Rough figures, taken from calculations and perturbed at random.

As for MgS0.4375Se0.3125Te0.25/Zn0.3125Mg0.6875Se on InP(001), the electron barrier from MgS0.4375Se0.3125Te0.25 into Zn0.3125Mg0.6875Se with approximate HSE06 with spin–orbit coupling comes out at -0.25 eV.
If you need the electron barrier from In0.375Al0.375Ga0.25As into GaAs0.625Sb0.375 for In0.375Al0.375Ga0.25As/GaAs0.625Sb0.375 on GaAs0.9375Sb0.0625(001), approximate HSE06 with spin–orbit coupling gives 0.12 eV.
For β-(Al0.125Ga0.875)2O3/β-Ga2O3 on a (010) β-Al1.25Ga0.75O3 substrate, approximate dielectric-dependent hybrid with spin–orbit coupling gives the electron barrier from β-Al0.25Ga1.75O3 into β-Ga2O3 as -0.2 eV.
For a system consisting of Al0.4375Ga0.5625N/In0.0625Al0.75Ga0.1875N on GaN(0001), the approximate HSE06 with spin–orbit coupling electron barrier from Al0.4375Ga0.5625N into In0.0625Al0.75Ga0.1875N is 0.4 eV.
Property: electron barrier from Ge into GaAs0.625P0.375; system: germanium/GaAsP (37.5% P) on a (110) Ge substrate (remark: this method failed a lab check: barrier for electrons); approximate HSE06 with spin–orbit coupling value: about 0.52 eV.
Approximate HSE06 with spin–orbit coupling predicts the electron barrier from In0.5Al0.5As0.9375P0.0625 into In0.75Al0.25As0.125P0.875 for In0.5Al0.5As0.9375P0.0625/In0.75Al0.25As0.125P0.875 on a (001) InP substrate to be -0.02 eV.
We consider Al0.875Ga0.125As/AlAs0.3125P0.6875 on GaAs(001), for which the approximate HSE06 with spin–orbit coupling electron barrier from Al0.875Ga0.125As into AlAs0.3125P0.6875 is -0.25 eV.
